Provenance: each value below was estimated by a machine-learned model emulating the named method, and none was calculated or measured. Some random noise has been added.

The ML-estimated r²SCAN number for the work of separation (relaxed separated slabs minus the joined interface, per unit area, with the impurity on its preferred side) of α-MoB-structured MoB(112) coated with RuAl(110), with chromium at an areal density of 3.9 nm^-2 at the boundary (remark: not checked against measurements) is 3.6 J/m^2.
This section concerns Cr(110) on ZrO2(111) (baddeleyite type) with 4.0 atoms/nm² of nitrogen trapped beneath the film (remark: not checked against measurements), whose relaxed separation work in ML-estimated r²SCAN is about 1.3 J/m^2.
For the Ag(111)/B-type pentoxide-structured Ta2O5(100) interface after the addition of an amount of oxygen equivalent to 1/2 ML (remark: not checked against measurements), ML-estimated r²SCAN gives the relaxed interfacial work of separation as 0.5 J/m^2.
In this work, the relaxed work of separation (impurity left on the energetically preferred surface) for the Cu(001)/ZrO2(-111) (baddeleyite type) junction incorporating oxygen at a dose of 5.6e14 cm^-2 (remark: not checked against measurements) at the ML-estimated r²SCAN level is 0.7 J/m^2.
